Estimates from a network trained on simulations for materials that may not exist.

When a-Si-Ga-Y-O (cation ratio Si:Ga:Y = 83:11:6) is calculated with an ML model of a learned potential, the mass density is 2.47 g cm⁻³.

We ran ML-r2SCAN on the (110) triclinic C$_{12}$H$_{13}$NO$_{4}$ surface (P$\bar{1}$, No. 2) (from the bulk band edges) and found that its ionization potential (IP) is 5.53 eV.

We ran ML-r²SCAN+rVV10 on the BaSO$_{4}$(001) (baryte structure)/TiN(001) interface (remark: this method failed a lab check) and found that its reversible work per unit area to separate the interface into two free surfaces is 0.53 J/m2.

We ran ML-r²SCAN+U and HSE06 on monoclinic Sr$_{2}$CoIBrO$_{2}$ (C2, No. 5) and found that its static dielectric constant κ is 9.7.

When the HfAl$_{3}$/6H-SiC(0001) interface is calculated with ML-r²SCAN with HSE06 band edges (remark: this method failed a lab check), the electron injection barrier is 0.91 eV.

We ran ML-r²SCAN+rVV10 on monoclinic ordered TiCrTe$_{0.5}$Se$_{3.5}$ (Pm, No. 6) and found that its Drude plasma frequency is 1.71 eV.

When the (01$\bar{1}$2) rhombohedral K$_{4}$LiPa$_{3}$S$_{8}$ surface (R$\bar{3}$m, No. 166) is calculated with ML-RPBE, the hydrogen adsorption energy calculated with the RPBE functional is -0.03 eV.

When the SrMoO$_{4}$(001) (scheelite structure)/Ru(0001) interface is calculated with ML-r²SCAN+rVV10 with HSE06 band edges, the electron injection barrier is 1.05 eV.

We ran ML-r²SCAN+D3 on a-Se-Al-As (13 at.% Al and 12 at.% As, balance Se) (remark: a learned potential made the glass) and found that its per-atom formation energy is -0.19 eV/atom.

When Si10H12O3Hf2 (P1) is calculated with ML-HSE06, the predicted bandgap is 2.26 eV.

When a-As-Ge-Sb (13 at.% Ge and 11 at.% Sb, balance As) is calculated with ML-r2SCAN (remark: a learned potential made the glass), the ε(0) is 19.5.

When the Ta$_{2}$AlC/Cd$_{2}$SeTe(001) interface is calculated with ML-r2SCAN, the specific interface energy γ$_{i}$ is 0.35 J/m2.

When Zr6Sc6NbMo3N20 (P-42m) is calculated with ML-r2SCAN, the E$_{form}$ is -1.58 eV/atom.

When amorphous silicon tantalum aluminum oxide (Si$_{0.62}$Ta$_{0.27}$Al$_{0.11}$O$_{2.08}$) is calculated with an ML model of a learned potential, the mass density is 3.51 g cm⁻³.

We ran ML-r2SCAN on Y2NbO5 (C2/m) and found that its ε$_{elec}$ from r2SCAN is 4.93.

We ran ML-r²SCAN with HSE06 band edges on ZrCu5 on diamond(110) (remark: this method failed a lab check) and found that its electron injection barrier is 4.27 eV.